Output of a DFT surrogate for materials that may not exist

crystal	symmetry	functional	formation energy [eV/atom]
Y6Mg8Mn3Co	Cmcm	ML-DFT (r2SCAN)	-0.06